Estimates from a network trained on simulations for known or invented materials (not first-principles results).

When ErBi on CdTe(110) is calculated with ML-r2SCAN, the interfacial energy σ is -0.40 J/m².
We ran ML-r2SCAN on a Eu/AlGaN2 (0001) Schottky contact and found that its interfacial energy σ is 0.12 J/m².
We ran ML-r2SCAN on YIn on InAlAs2(001) and found that its interfacial energy σ is -0.77 J/m².
We ran ML-r2SCAN on CuS2 on AlN(0001) and found that its interfacial energy σ is 1.21 J/m².
When a Rh2Ge/AlAs (001) Schottky contact is calculated with ML-r2SCAN, the interfacial energy σ is 0.68 J/m².
When a Be/F-terminated diamond (111) Schottky contact is calculated with ML-r2SCAN, the interfacial energy σ is -4.30 J/m².
We ran ML-r2SCAN on a HfN/BeTe (110) Schottky contact and found that its interfacial energy σ is 1.09 J/m².
When a RhBi2/Si (111) Schottky contact is calculated with ML-r2SCAN, the interfacial energy σ is 0.09 J/m².
When a Rh3Se8/ZnS (110) Schottky contact is calculated with ML-r2SCAN, the interfacial energy σ is 0.93 J/m².
We ran ML-r2SCAN on Hf2Ni on AlN(0001) and found that its interfacial energy σ is 1.46 J/m².
We ran ML-r2SCAN on Nb2Se3 on GaP(110) and found that its interfacial energy σ is 0.94 J/m².
We ran ML-r2SCAN on a NbRh3/Ge (110) Schottky contact and found that its interfacial energy σ is 0.30 J/m².